# ML estimates for known or invented materials

amorphous P48Si23Nb9B20 by ML-DFT (r2SCAN) (remark: a learned potential made the glass) => formation energy per atom (E_form) -0.1 eV atom⁻¹
amorphous Hf97Nb3 oxide by ML-r2SCAN+rVV10 (remark: a learned potential made the glass) => formation energy per atom (E_form) -3.7 eV atom⁻¹
amorphous Te62P10Sb7Se21 by ML-r2SCAN+rVV10 (remark: a learned potential made the glass) => formation energy per atom (E_form) 0.1 eV atom⁻¹
melt-quenched amorphous Y31B69 (at.%) by ML-DFT (r2SCAN) (remark: a learned potential made the glass) => formation energy per atom (E_form) -0.4 eV atom⁻¹
melt-quenched amorphous Al0.29Lu0.29Si0.25Hf0.17O0.965N0.497 by ML-r2SCAN+rVV10 (remark: a learned potential made the glass) => formation energy per atom (E_form) -2.7 eV atom⁻¹
amorphous Mo61P20La13Ca6 oxide by ML-r2SCAN+rVV10 (remark: a learned potential made the glass) => formation energy per atom (E_form) -2.6 eV atom⁻¹
melt-quenched amorphous La20Sb25S55 (at.%) by ML-r2SCAN+rVV10 (remark: a learned potential made the glass) => formation energy per atom (E_form) -1.0 eV atom⁻¹
melt-quenched amorphous (Ta2O5)0.536(Bi2O3)0.282(TeO2)0.182 by ML-r2SCAN+rVV10 (remark: a learned potential made the glass) => formation energy per atom (E_form) -2.5 eV atom⁻¹
amorphous Ge19Te60Se21 by ML-r2SCAN+rVV10 (remark: a learned potential made the glass) => formation energy per atom (E_form) 0.0 eV atom⁻¹
melt-quenched amorphous Ge25As34Te27S14 (at.%) by ML-r2SCAN+rVV10 (remark: a learned potential made the glass) => formation energy per atom (E_form) 0.0 eV atom⁻¹
melt-quenched amorphous (SiO2)0.562(HfO2)0.315(La2O3)0.124 by ML-r2SCAN+rVV10 (remark: a learned potential made the glass) => formation energy per atom (E_form) -3.4 eV atom⁻¹
melt-quenched amorphous (Al2O3)0.813(HfO2)0.131(Y2O3)0.056 by ML-r2SCAN+rVV10 (remark: a learned potential made the glass) => formation energy per atom (E_form) -3.3 eV atom⁻¹
melt-quenched amorphous (SiO2)0.42(ZrO2)0.32(ZnO)0.19(TiO2)0.07 by ML-r2SCAN+rVV10 (remark: a learned potential made the glass) => formation energy per atom (E_form) -3.0 eV atom⁻¹
amorphous Ta38Co35Hf27 oxide by ML-r2SCAN+rVV10 (remark: a learned potential made the glass) => formation energy per atom (E_form) -2.9 eV atom⁻¹
melt-quenched amorphous La94N6 (at.%, 2.503 g/cm3) by ML-r2SCAN+rVV10 (remark: a learned potential made the glass) => formation energy per atom (E_form) 0.0 eV atom⁻¹
melt-quenched amorphous (SiO2)0.726(Al2O3)0.248(P2O5)0.025 by ML-r2SCAN+rVV10 (remark: a learned potential made the glass) => formation energy per atom (E_form) -3.0 eV atom⁻¹
melt-quenched amorphous Hf0.81Ti0.13Zr0.06O1.128N0.581 by ML-r2SCAN+rVV10 (remark: a learned potential made the glass) => formation energy per atom (E_form) -3.0 eV atom⁻¹
a-Y83Si17 (at.%) by ML-DFT (r2SCAN) (remark: a learned potential made the glass) => formation energy per atom (E_form) -0.2 eV atom⁻¹
melt-quenched amorphous (ZrO2)0.876(Lu2O3)0.124 by ML-r2SCAN+rVV10 (remark: a learned potential made the glass) => formation energy per atom (E_form) -3.7 eV atom⁻¹
melt-quenched amorphous (La2O3)0.77(P2O5)0.13(Na2O)0.1 by ML-r2SCAN+rVV10 (remark: a learned potential made the glass) => formation energy per atom (E_form) -3.5 eV atom⁻¹
amorphous Si29C37H25N9 at 2.066 g/cm³ by ML-r2SCAN+rVV10 (remark: a learned potential made the glass) => formation energy per atom (E_form) 0.0 eV atom⁻¹
melt-quenched amorphous (Nb2O5)0.258(La2O3)0.258(HfO2)0.485 by ML-r2SCAN+rVV10 (remark: a learned potential made the glass) => formation energy per atom (E_form) -3.5 eV atom⁻¹
melt-quenched amorphous In14Ge26Se39S21 (at.%) by ML-r2SCAN+rVV10 (remark: a learned potential made the glass) => formation energy per atom (E_form) -0.3 eV atom⁻¹
melt-quenched amorphous (GeO2)0.969(Ta2O5)0.031 by ML-r2SCAN+rVV10 (remark: a learned potential made the glass) => formation energy per atom (E_form) -1.8 eV atom⁻¹
melt-quenched amorphous (SiO2)0.964(B2O3)0.036 by ML-r2SCAN+rVV10 (remark: a learned potential made the glass) => formation energy per atom (E_form) -2.9 eV atom⁻¹
melt-quenched amorphous Sn11Te23S66 (at.%) by ML-r2SCAN+rVV10 (remark: a learned potential made the glass) => formation energy per atom (E_form) 0.0 eV atom⁻¹
melt-quenched amorphous Nb0.64Zr0.2B0.16O1.074N0.778 by ML-r2SCAN+rVV10 (remark: a learned potential made the glass) => formation energy per atom (E_form) -2.2 eV atom⁻¹
melt-quenched amorphous (SiO2)0.837(La2O3)0.087(Nb2O5)0.076 by ML-r2SCAN+rVV10 (remark: a learned potential made the glass) => formation energy per atom (E_form) -3.1 eV atom⁻¹
melt-quenched amorphous Si29As35Sb14Se22 (at.%) by ML-r2SCAN+rVV10 (remark: a learned potential made the glass) => formation energy per atom (E_form) 0.0 eV atom⁻¹
melt-quenched amorphous (GeO2)0.534(SrO)0.33(Ga2O3)0.136 by ML-r2SCAN+rVV10 (remark: a learned potential made the glass) => formation energy per atom (E_form) -2.2 eV atom⁻¹
amorphous Sn36Tl36Zn19Si9 oxide by ML-r2SCAN+rVV10 (remark: a learned potential made the glass) => formation energy per atom (E_form) -1.7 eV atom⁻¹
melt-quenched amorphous Ti29W12N59 (at.%) by ML-DFT (r2SCAN) (remark: a learned potential made the glass) => formation energy per atom (E_form) -1.3 eV atom⁻¹